Estimates, from a fitted model

# ML-estimated index of refraction; ML-estimated band gap energy [eV]
Sr₂MnO₂Cu₀.₉Cr₀.₆Se₂ = 2.66, 1.4
Sr₀.₆Yb₀.₀₇₅Er₀.₀₁₅F₂.₄ = 1.58, 3.1
MnBiSe₂Cl = 3.08, 1.3
MnPFeO₆ = 2.20, 1.7
NdLaO₃ (space group Pnma) = 2.12, 5.1
Al(SO4)F = 1.55, 8.9
Pb₀.₂₄Cd₀.₇₆F₂ = 1.62, 6.0
K₂PbBr₆ = 1.97, 2.2
magnesium germanium phosphide = 2.95, 2.1
NKH2Si2O4 = 1.54, 6.6
Ca₄Sc₆O₁₃ = 1.98, 5.6
Zn₀.₉₇Mg₀.₀₁₁₂Co₀.₀₀₂₈Fe₀.₀₁Ca₀.₀₀₆CO₃ = 1.79, 4.9
Ge0.9As0.1Se = 3.45, 1.4
rubidium hexabromoplatinate = 2.06, 1.8
SrMn3Cr3ClF16 = 1.55, 3.8
AgAlSi₂O₆ = 1.73, 5.1
Ba₄As₂O₉ = 1.78, 5.0
SbOF3 = 1.54, 4.9
K₂CuH₄Br₄O₂ = 1.72, 2.6
Bi₂O₂.₉₈S₀.₀₂ = 2.56, 2.9
KAlH₂CO₅ = 1.54, 6.9
NbGeClO₅ = 1.95, 3.5
Sm₃Fe₅O₁₂ = 2.23, 1.9
CeScZn3Ga2Te9 = 3.08, 1.0